Surrogate-model predictions

ML-r2SCAN+rVV10 gives orthorhombic MgTi2O5(110) with a trigonal Ta2N(10-10) overlayer (remark: this method failed a lab check: work of separation) a work of separation of 2.41 J/m².
ML-r2SCAN+rVV10 predicts that tetragonal FePt(001) with a tetragonal YSi2(103) overlayer has a work of separation of 4.96 J/m².